Learned estimates of DFT results for known or invented materials (not calculations)

ML-r2SCAN+rVV10 with HSE06 band edges predicts that a C2/m Hf₂Te(100)/P4₂/nmc zirconia(001) Schottky contact (remark: this method failed a lab check) has a Schottky barrier Φ_n of 0.73 eV.